ML-r2SCAN with HSE06's shift predicts that amorphous Y82Ti18 oxide (remark: a learned potential made the glass; this method failed a lab check) has a predicted Tauc bandgap Eg of 4.59 eV.
ML-r2SCAN+rVV10 gives a-Se47Te28Ge25 (remark: a learned potential made the glass) an elastic modulus of 16.0 GPa.